According to ML-r2SCAN, the (100) surface of LaZrCuSn3Se9 in P21/c has a surface energy of 0.20 J/m². According to ML-r2SCAN, MnCo₄Pt₃ in R3̄m has a shear modulus of 86 GPa. At the ML-r²SCAN+rVV10 level, the (001) surface of ScSbSe2S2 in P-1 (from the bulk band edges) shows an ionization potential of 6.24 eV. According to ML-r2SCAN, Ag₅GeAs in P4/mmm has a predicted band gap of 0.00 eV. At the ML-r2SCAN level, Si₂Sb₄Se₅O₅ in Cmc2₁ shows a static dielectric constant of 25.3. According to ML-r²SCAN+rVV10, a-B–Bi–Ta–O (16.6 at.% B, 15.5 at.% Bi, 5.7 at.% Ta and 62.3 at.% O) (remark: a learned potential made the glass) has a density of 6.59 g/cm³. At the ML-r2SCAN level, In₂AlN₃ in P6₃mc shows a formation energy of -0.51 eV per atom. According to ML-HSE06, RbKZn₂Cl₆ in C2/c has a predicted band gap of 5.70 eV. At the ML-DD-RSH-CAM level, a vacancy on the Sb sublattice in Cs₃TaSb₈ in C2 (remark: further charges may be stable) shows a transition level above valence band (+1/0) of 0.73 eV. According to ML-r²SCAN+rVV10 with HSE06 band edges, the Na(110)/Li₃PO₄(110) (lithiophosphate type) interface has an electron barrier of 2.92 eV. At the ML-r2SCAN level, WZn7Ge8As12P4 in P1 shows an electronic permittivity of 14.3. According to ML-r2SCAN, CsGaS₂ in C2/c has a predicted band gap of 3.61 eV.